crystal, method, remark, hole barrier from the first layer into the second [eV]
"ZnCdSe (Zn content 43.75%)/InGaP (In content 93.75%), pseudomorphic on InAs0.375P0.625(001)", ML-HSE06 + spin-orbit coupling, this method failed a lab check, -0.41
"In0.25Ga0.75As0.1875Sb0.8125/InGaAs (In content 68.75%), pseudomorphic on GaSb(001)", ML-HSE06 + spin-orbit coupling, this method failed a lab check, 0.41
"AlGaAs (Al content 6.25%)/MgSSe (Se content 18.75%), pseudomorphic on Zn0.4375Cd0.5625Se(001)", ML-HSE06 + spin-orbit coupling, this method failed a lab check, 2.21
"InAsP (P content 37.5%)/Cd0.125Mg0.875S0.4375Se0.5625, pseudomorphic on InP(001)", ML-HSE06 + spin-orbit coupling, this method failed a lab check, 1.73
"Al0.125Ga0.875As0.5P0.5/AlGaAs (Al content 6.25%), pseudomorphic on GaAs(001)", ML-HSE06 + spin-orbit coupling, this method failed a lab check, -0.19
"gallium arsenide/In0.125Al0.875As0.125P0.875, pseudomorphic on GaAs(001)", ML-HSE06 + spin-orbit coupling, this method failed a lab check, 0.81
"aluminum arsenide/ZnSTe (Te content 25%), pseudomorphic on ZnSe(001)", ML-HSE06 + spin-orbit coupling, this method failed a lab check, 0.26
GaAs0.3125Sb0.6875/In0.875Al0.125P on In0.3125Al0.6875As(110), ML-HSE06 + spin-orbit coupling, this method failed a lab check, 1.17